Surrogate-model predictions

| Compound | Theory | Remark | Work of separation [J/m²] |
|---|---|---|---|
| orthorhombic CaSnO3(001) grown on tetragonal ZnSiAs2(110) | ML-predicted r²SCAN+rVV10 | - | 1.44 |
| Pm-3m TaIr3(110) on Pm-3m MgAu(110) | ML-predicted r²SCAN+rVV10 | - | 3.53 |
| cubic Co2MnSi(111) grown on orthorhombic Cu3Al(100) | ML-predicted r²SCAN+rVV10 | - | 3.38 |
| monoclinic Cu6Sn5(110) grown on cubic GaP(110) | ML-predicted r²SCAN+rVV10 | this method failed a lab check: work of separation | 1.16 |
| Sr(111)/corundum-type Al2O3(01−12) stack | ML-predicted r²SCAN+rVV10 | this method failed a lab check: a work of adhesion's change between two substrates | 1.02 |
| orthorhombic Fe3Al2Si4(021) grown on hexagonal Ru(0001) | ML-predicted r²SCAN+rVV10 | - | 4.81 |
| tetragonal CoPt(101) grown on cubic BaS(100) | ML-predicted r²SCAN+rVV10 | this method failed a lab check: work of separation | 1.04 |
| TiSi2(001) [Fddd] grown on orthorhombic Sr2Si(010) | ML-predicted r²SCAN+rVV10 | this method failed a lab check: work of separation | 1.88 |
| tetragonal Ti2N(110) grown on trigonal Zr5Te6(10-10) | ML-predicted r²SCAN+rVV10 | - | 2.55 |
| Pm-3m TmTl(111) on Cmcm ZrGe2(010) | ML-predicted r²SCAN+rVV10 | - | 2.41 |
| Pm-3m RuAl(110) on P4/nmm NdOBr(001) | ML-predicted r²SCAN+rVV10 | this method failed a lab check: work of separation | 0.4 |
| orthorhombic Ru2Si(010) grown on cubic ThNiSn(110) | ML-predicted r²SCAN+rVV10 | this method failed a lab check: work of separation | 3.23 |
| Na(110) on AlN(10−10) (wurtzite structure) | ML-predicted r²SCAN+rVV10 | this method failed its lab check | 1.01 |
| cubic GaSb(110) grown on cubic Cs2GeF6(111) | ML-predicted r²SCAN+rVV10 | - | 0.16 |
| Os(0001) on Ni2Si(101) (Co2Si structure) | ML-predicted r²SCAN+rVV10 | this method has passed no lab check, and failed one on pairs that react | 4.79 |
| orthorhombic Nb3B4(101) grown on cubic CdTe(110) | ML-predicted r²SCAN+rVV10 | this method failed a lab check: work of separation | 1.64 |
| hexagonal Pt2Ge(11-21) grown on rhombohedral CaPdF6(01-12) | ML-predicted r²SCAN+rVV10 | this method failed a lab check: work of separation | 0.86 |
| cubic NiAl(110) grown on cubic PtAl(100) | ML-predicted r²SCAN+rVV10 | - | 2.88 |
| tetragonal NbBO4(100) grown on hexagonal K3Sb(10-10) | ML-predicted r²SCAN+rVV10 | - | 0.7 |
| monoclinic As2Te3(001) grown on trigonal Li2CeP2(0001) | ML-predicted r²SCAN+rVV10 | - | 0.44 |
| hexagonal Hf(10-10) grown on tetragonal CrO2(110) | ML-predicted r²SCAN+rVV10 | - | 4.97 |
| P63/mmc Ti(0001) on P63/mcm Nb5N6(0001) | ML-predicted r²SCAN+rVV10 | - | 5.8 |
| Co(0001)/ZnGa2O4(001) stack | ML-predicted r²SCAN+rVV10 | this method failed a lab check: a work of adhesion's change between two substrates | 1.41 |
| hexagonal WC(10-10) grown on monoclinic TiS3(10-1) | ML-predicted r²SCAN+rVV10 | this method failed a lab check: work of separation | 1.08 |